Estimates for ideal, clean interfaces

At the ML-r2SCAN+rVV10 level, Pnma Mg$_2$SiO$_4$(100) deposited on P-1 In$_4$Sn$_3$O$_{12}$(001) shows an interfacial work of separation of 1.7 J/m².